Estimates from a network trained on simulations for materials that may not exist (not simulated directly)

crystal; space group; system; theory; remark; result
monolayer MoS2 on a Fe(110) electrode; -; -; ML-r²SCAN+rVV10 with HSE06 band edges; this method failed a lab check; Ec − EF at the interface 0.8 eV
hafnia; P2_1/c; H_i defect; an ML model of the study of a defect (r²SCAN, against HSE06's band edges); further charges may be stable; ΔHf of the defect at EF = E_VBM + Eg/2 in its most favorable growth limit 1.1 eV